Approximate values from a learned model for real and hypothetical materials

## 1L-MoSi2N4 on a Ni(111) electrode
ML-r²SCAN+rVV10 results
work of separation without relaxation: 0.5 J m-2